Neural-network predictions for known or invented materials (not calculations)

Within ML-DFT-r2SCAN, Ba2ScSnO6 (Fm-3m) is found to have an ω$_{p}$ of 1.72 eV.
NiPd2PtFe4 (R-3m) was studied in ML-DFT-r2SCAN, where its ω$_{p}$ equals 6.24 eV.
Within ML-DFT-r2SCAN, W$_{6}$OsPt (Pm$\bar{3}$) is found to have an ω$_{p}$ of 4.29 eV.
Within ML-DFT-r2SCAN, Sc6Si2AsSe3 (C2/m) is found to have an ω$_{p}$ of 3.22 eV.
Within ML-DFT-r2SCAN, NaCa3Sc10In8 (C2/m) is found to have an ω$_{p}$ of 1.41 eV.
BaLa$_{2}$Mg (R3m) was studied in ML-DFT-r2SCAN, where its ω$_{p}$ equals 1.86 eV.
Within ML-DFT-r2SCAN, Mg$_{5}$HfGe$_{6}$ (Immm) is found to have an ω$_{p}$ of 6.61 eV.
Ag2TiFe2 (I4/mmm) was studied in ML-r2SCAN+rVV10, from the Fermi surface, where its average plasma frequency equals 4.41 eV.